According to ML-r²SCAN with HSE06 band edges, ScRh3/Ge (110) (remark: this method failed a lab check) has an electron barrier of 0.6 eV.

According to ML-hybrid DFT (HSE06), YAs3O9 (Cmcm, No. 63) has a predicted band gap of 3.6 eV.

At the ML-DFT-PBEsol level, a neutral missing Hf atom in intermetallic Hf2Mg (P4/nmm, No. 129) (Hf-rich conditions) shows a defect formation energy of 2.3 eV.

At the ML-DFT (r2SCAN) level, ErH2/ZnTe (110) shows an interface energy of 0.1 J/m².